ML-DFT (r2SCAN) predicts that Ni4AlSi3 [Pm] has a reflectance (650 nm) of 50 %.

ML-DFT (r2SCAN) gives La7Sc7Ti3Co7N8 [P3m1] a reflectance (650 nm) of 49 %.

ML-r²SCAN+rVV10 gives Ac3Y21As16S16 [C2/m] a reflectance (650 nm) of 28 %.

ML-DFT (r2SCAN) predicts that Hf3NiAs3 [C2/m] has a reflectance (650 nm) of 49 %.

ML-DFT (r2SCAN) predicts that V6Fe5Ni9 [Imm2] has a reflectance (650 nm) of 60 %.

ML-DFT (r2SCAN) gives Ca8SmGd3Ga4Pd8 [Cmmm] a reflectance (650 nm) of 59 %.

ML-DFT (r2SCAN) gives Y2Pd4InSi3 [P-4m2] a reflectance (650 nm) of 56 %.

ML-DFT (r2SCAN) predicts that In5Sn2As [Pbam] has a reflectance (650 nm) of 78 %.